Estimates for ideal, clean interfaces

compound; functional; remark; work of separation W_sep [J/m2]
film of cubic TiRu(110) on rhombohedral NaRhO2(10-14); surrogate r2SCAN+rVV10; this method failed a lab check: work of separation; 3.29
film of CrB-type NiB(111) on tetragonal TiAl(110); surrogate r2SCAN+rVV10; -; 3.6
film of bcc W(100) on hexagonal Nb3Te4(10-10); surrogate r2SCAN+rVV10; -; 2.83
Ce(001)/zinc blende-type BN(110); surrogate r2SCAN+rVV10; this method failed its lab check; 1.86
film of antifluorite Ir2P(111) on rhombohedral B6P(0001); surrogate r2SCAN+rVV10; this method failed a lab check: work of separation; 3.73
film of hexagonal Zr(10-10) on cubic ZrMo2(111); surrogate r2SCAN+rVV10; -; 5.43
film of cubic AgCl(100) on orthorhombic Bi2SiO5(100); surrogate r2SCAN+rVV10; -; 0.71
I4/mcm Co2B(101) on P4/mmm TiAl(110); surrogate r2SCAN+rVV10; -; 4.46
film of hexagonal InN(11-20) on cation-ordered rock-salt Li3NbO4(100); surrogate r2SCAN+rVV10; -; 0.83
film of cubic BaS(100) on rhombohedral YOF(0001); surrogate r2SCAN+rVV10; -; 0.35
film of orthorhombic W2C(010) on tetragonal Nb5Ge3(110); surrogate r2SCAN+rVV10; -; 5.11
film of pyrite-type PdSb2(110) on tetragonal CuInS2(110); surrogate r2SCAN+rVV10; this method failed a lab check: work of separation; 0.98
film of γ′-Cu3Al(100) on orthorhombic V2MoO8(010); surrogate r2SCAN+rVV10; this method failed a lab check: work of separation; 1.79
film of monoclinic LaTaO4(100) on tetragonal BaSrTi2O6(100) [perovskite (110)]; surrogate r2SCAN+rVV10; -; 1.33
film of fcc Au(110) on 1T-PdTe2(0001); surrogate r2SCAN+rVV10; -; 1.42
Pm-3m MgAg(100) on Immm LiC(101); surrogate r2SCAN+rVV10; this method failed a lab check: work of separation; 0.95
film of bcc V(110) on hexagonal Co(0001); surrogate r2SCAN+rVV10; -; 5.31
film of cubic CsF(100) on trirutile MgSb2O6(100); surrogate r2SCAN+rVV10; -; 0.35
film of tetragonal InBi(001) on β-WP2(010); surrogate r2SCAN+rVV10; -; 0.79
film of orthorhombic Ba2PdF6(100) on zinc-blende ZnTe(100); surrogate r2SCAN+rVV10; -; 0.92
film of cubic LaPt2(110) on trigonal MgO2H2(0001); surrogate r2SCAN+rVV10; this method failed a lab check: work of separation; 1.12
film of monoclinic Co2Al9(011) on rhombohedral MgCN2(01-12); surrogate r2SCAN+rVV10; this method failed a lab check: work of separation; 0.8
film of cubic LaZn(110) on orthorhombic Pt3Ge2(100); surrogate r2SCAN+rVV10; -; 3.44
Pnnm CaCl2(110) on I-42m Cu2CdSiTe4(001); surrogate r2SCAN+rVV10; -; 0.31